Surrogate-model predictions

According to ML-estimated HSE06, Al on Si's site next to Sn on Si's site in beta-Si3N4 in P63/m has a neutral complex dissociation energy of 0 eV.